None of the values below was calculated or measured; each is a machine-learned estimate of what the named method would yield. Some random noise has been added.

Turning to scandium in an interstitial position complexed with gold replacing silicon (Sc_{i}–Au_{Si}) in zinc-blende Si0.5Ge0.5 (ordered arrangement of the alloy atoms), the estimated hybrid DFT (HSE06) binding energy (positive if they attract) (between neutral defects) amounts to 1.9 eV.
Note that the estimated hybrid DFT (HSE06) trap binding energy (last interstitial only, all species neutral, positive if trapped) for boron at an interstitial site trapped by a monovacancy with two Zn substituted in its first shell in diamond cubic Si (Fd-3m) is 4.26 eV.
Modelling an extra cobalt atom between lattice sites added to a vacancy whose nearest neighbours include four Sn in Ge with estimated hybrid DFT (HSE06), one finds that the capture energy (drop in energy on adding one neutral interstitial to the neutral cluster) is about 2.0 eV.
Estimated hybrid DFT (HSE06) predicts the Eb for neutral pair from neutral constituents (energy cost of separating the pair) for H replacing Si adjacent to O replacing Si (H_{Si}–O_{Si}) in zinc-blende SiGe (an ordered alloy) to be about 1.6 eV.
For the binding energy of the complex for neutral pair from neutral constituents (positive means attraction) of interstitial H next to interstitial Pd in zinc-blende SiGe (F-43m, an ordered alloy), estimated hybrid DFT (HSE06) yields about 1.03 eV.
In this work, the binding energy Eb for neutral pair from neutral constituents (positive = bound) for interstitial B next to interstitial W in zinc-blende SiGe (F-43m, an ordered alloy) at the estimated hybrid DFT (HSE06) level is about 1.5 eV.
With exchange and correlation described by estimated hybrid DFT (HSE06), the binding energy of the complex (neutral defects, > 0 is attractive) for interstitial F neighboring a substitutional Cd atom in Si is about 1.36 eV.
With the estimated hybrid DFT (HSE06) functional, the binding energy of the added interstitial for diamond-cubic Ge (Fd-3m) containing nitrogen at an interstitial site attached to a vacancy with three N on neighbouring lattice sites (remark: all defects neutral) works out to 2.39 eV.
Estimated complex binding energy for neutral defects (isolated defects minus complex) for In on Si's site next to Ta on Si's site in diamond cubic Si (Fd-3m) (estimated hybrid DFT (HSE06)): about 1.6 eV.
